Approximate values from a learned model for materials that may not exist (not first-principles results):

Q: What does ML-r2SCAN meta-GGA give for AuIn on amorphous ZrO2 (remark: a learned potential made the glass; this method failed a lab check)?
A: The effective work function is 4.11 eV.